Estimates for ideal, clean interfaces

Crystal  Theory  Remark  Work of separation W_sep [J/m²]
film of sulvanite-type Cu3VSe4(110) on monoclinic Bi2In4S9(001)  estimated r2SCAN+rVV10  -  0.77
film of monoclinic YTaO4(010) on monoclinic B4C(010)  estimated r2SCAN+rVV10  -  1.73
P63/mmc NiSb(0001) on Immm Nb3B4(001)  estimated r2SCAN+rVV10  -  4.93
film of tetragonal MnIr(101) on hexagonal La10Si8O3(10-10)  estimated r2SCAN+rVV10  -  2.78
film of orthorhombic ZrSi(010) on tetragonal Hf3Ge(100)  estimated r2SCAN+rVV10  -  3.27
film of AlB2-type ThNi2(0001) on CaFe2O4-type SrY2O4(001)  estimated r2SCAN+rVV10  this method failed a lab check: work of separation  1.41
film of cubic ScPdSb(100) on cubic ScNiSb(100)  estimated r2SCAN+rVV10  -  2.42
I4/m Hf5Te4(100) on Pnma IrSi(011)  estimated r2SCAN+rVV10  -  1.54
film of tetragonal Ti2N(111) on cubic BaNbO3(110)  estimated r2SCAN+rVV10  -  2.35
film of cubic ThO2(110) on orthorhombic La2TiO5(100)  estimated r2SCAN+rVV10  -  1.65
film of orthorhombic MoGe2(101) on monoclinic TaSe3(001)  estimated r2SCAN+rVV10  -  1.42
film of PuBr3-type DyCl3(001) on α-GaGeTe(0001)  estimated r2SCAN+rVV10  -  0.14